# Neural-network predictions for known or invented materials (not simulated directly)

amorphous Ni53In47 oxide | ML-DFT-r2SCAN (remark: a learned potential made the glass) | dielectric constant κ (static): 14.9
Sn2SeBr2 (R-3m) | ML-r2SCAN+rVV10 | m_h: 0.40 m₀
NaTmS2(0001) slab (R-3m, no. 166) | ML-r2SCAN+rVV10 (remark: 4f levels left out) | ionization potential: 3.30 eV
Ca3SrTa2O9 (P6_3/mmc, no. 194), Ca vacancy diffusion, ion charge: 2, path: the easiest | ML-HSE06 on a learned potential's paths | migration barrier: 1.39 eV
Ba2HfTe4 (Ama2, no. 40) | ML-r2SCAN+rVV10 | rigidity modulus: 10.8 GPa
Zr7TiZn4In12(100) slab (P1, no. 1) | ML-RPBE | RPBE-calculated adsorption energy E_ads for OH: -1.25 eV
Ca3SnB4Te2Se8 (Pm, no. 6) | ML-r2SCAN and r2SCAN+rVV10 | high-frequency dielectric constant ε_∞: 6.79
NiWO4 (120) with a cubic CuI (110) overlayer | ML-r2SCAN+rVV10 with HSE06 band edges | VBO (CuI − NiWO4): 2.40 eV